Estimates, from a fitted model

# ML-estimated highest phonon frequency [wavenumbers]; ML-estimated bulk modulus B [GPa]
Zn₀.₉₇Co₀.₀₃O, 560, 143
CoAgC₂, 1200, 139
Ba₂Ta₂O₇, 860, 106
LaCl₂.₄Br₀.₆, 230, 36.4
In₀.₆Sb₁.₄Te₃, 160, 36.2
CuSr2P3, 340, 64
InNi₂S₂(AsS₄) (Cmcm), 410, 40.8
PrGa₃(BO₃)₄, 1300, 167
Rb₂Bi₂Cl₆, 260, 20.8
Sm₂CoSi₃, 410, 101
GdFe₃Ni₆H₂₁, 1900, 94
Cr₁.₈Sc₀.₂CuSe₄, 300, 81
Rb₂NaYCl₆ (Fm-3m), 290, 19.9
TbCu4Pt8, 260, 206
SrReH₉, 2100, 26.5
Ta₄Pt₃Te₁₆, 210, 42.6
Nb0.7Ta0.3BO4 (I41/amd), 1100, 279
Mn₀.₃₂Fe₀.₆₈CO₃, 1500, 109
NiS₁.₈Se₀.₂, 460, 89
HfOInN, 630, 142
NiAuC₂, 1400, 148
H4GeO4, 3000, 29.7
Ho₃GaP, 310, 79
VCrSO₇, 1300, 50